Surrogate-model predictions

| compound | method | remark | result |
|---|---|---|---|
| C2/m As2Te3(100) on R-3m RbHoS2(10-11) | ML-predicted r²SCAN+rVV10 | - | work of separation (WoS) 0.3 J/m2 |
| Sr(111) on VC(001) (rock salt structure) | ML-predicted r²SCAN+rVV10 | this method has passed no lab check, and failed one on pairs that react | interfacial cleavage energy 1.7 J/m2 |
| YB₂ (112̄0)/VB₂ (101̄1) junction | ML-predicted r²SCAN+rVV10 | - | work of separation (WoS) 3.1 J/m2 |
| C2/m BaBiO3(10-1) on Fm-3m MgO(100) | ML-predicted r²SCAN+rVV10 | - | work of separation (WoS) 0.9 J/m2 |
| TiH₂ (112)/CaCN₂ (011̄2) junction | ML-predicted r²SCAN+rVV10 | this method failed a lab check: work of separation | work of separation (WoS) 1.1 J/m2 |
| In (101)/BaO (100) junction | ML-predicted r²SCAN+rVV10 | this method failed a lab check: work of separation | work of separation (WoS) 0.7 J/m2 |
| P4/mmm MnPt(110) on I4/mcm W2B(211) | ML-predicted r²SCAN+rVV10 | - | work of separation (WoS) 4.3 J/m2 |
| Nb₃Sn (100)/Ti₅Al₂C₃ (0001) junction | ML-predicted r²SCAN+rVV10 | - | work of separation (WoS) 3.9 J/m2 |